| formula | symmetry | system | method | remark | result |
|---|---|---|---|---|---|
| cubic CoSi (100) on a face-centered cubic Pd (100) substrate | - | - | ML-r²SCAN+rVV10 | this method failed a lab check | work of separation 4.0 J/m² |
| a-Sr0.3La0.24Si0.24Ta0.22O1.69 | - | - | an ML model of a learned potential | - | density 5.4 g/cm³ |
| SrDy2O4 | Fd-3m | - | ML-DFT-r2SCAN | - | bulk modulus 120 GPa |
| KMg2Tl4SbF12 | I4/mmm | - | ML-DFT-r2SCAN | - | electronic permittivity 3.1 |
| cubic Mg2Ge (111) on an orthorhombic Si2N2O (110) substrate | - | - | ML-r²SCAN+rVV10 | this method failed a lab check | work of separation 1.7 J/m² |
| ordered In0.8Al0.2Sb | R3m | 300 K | ML-r²SCAN+rVV10 | - | isotopically pure lattice thermal conductivity 11 W/(m K) |
| Ga (010) contact to 1L SnSe | - | - | ML-r²SCAN+rVV10 with HSE06 band edges | this method failed a lab check | electron barrier 0.7 eV |
| MgFe3Cr8O16 | P-4m2 | - | ML-DFT-HSE06 | - | electronic permittivity 4.6 |
| Ba2SrHgTe3Se2 | P4bm | - | ML-r²SCAN+rVV10 | - | mean electron mass 0.3 electron masses |
| hexagonal MoC (10-10) on an orthorhombic CaH2 (001) substrate | - | - | ML-r²SCAN+rVV10 | this method failed a lab check | work of separation 1.5 J/m² |
| CdMg5O6 | C2/m | - | ML-DFT-r2SCAN | - | mean lattice thermal conductivity with one isotope of each element at 300 K by the Boltzmann equation in r2SCAN 11 W/(m K) |
| CsZn4Cu6P25 | P4/nnc | - | ML-r²SCAN+rVV10 | - | energy of formation -0.2 eV per atom |
| Ta3Pt4Ga4 | Immm | (001) facet | ML-DFT-r2SCAN | - | work function 4.5 eV |
| Rh (111)–Ti-terminated Ti2SC (0001) (211 MAX type) interface | - | - | ML-r²SCAN+rVV10 | this method failed a lab check | work of separation 5.8 J/m² |
| SrSc2O4 | P4/nbm | - | ML-DFT-HSE06 | - | electronic permittivity 3.8 |
| Ti2GeO6 | Pbcn | O vacancy | ML-DD-RSH-CAM | further charges may be stable | transition level above valence band (0/-1) 4.3 eV |
| C10H6F2Cl4CuN2 | P-1 | - | ML-r²SCAN+rVV10 | - | hole mass 15 m_e |
| GdB3O6 | Ibam | vanadium-for-gadolinium substitution | ML-DFT-HSE06 | further charges may be stable | transition level above valence band (+1/0) 1.1 eV |
| MgZrSnO4 | Pc | (001) surface, from the bulk band edges | ML-DFT-HSE06 | - | ionization potential 5.4 eV |
| amorphous silicon aluminum oxynitride (Si0.78Al0.22O1.351N0.359) | - | - | ML-DFT-r2SCAN | a learned potential made the glass | static dielectric constant 5.5 |
| Lu4TaN5 | C2/m | (31-2) facet | ML-r²SCAN+rVV10 | - | work function 1.9 eV |
| In3GeTeH2O11 | P1 | tellurium vacancy (V_{Te}) diffusion, ion charge: 3, path: the easiest | ML-HSE06 on a learned potential's paths | - | migration barrier 2.5 eV |
| Ni4B3 on Ga2AsSb(001) | - | - | ML-DFT-r2SCAN | - | interface energy 1.1 J/m² |
| C2/c Cu6Sn5(100) on Im-3m W(111) | - | - | ML-r²SCAN+rVV10 | this method failed a lab check | work of separation 3.7 J/m² |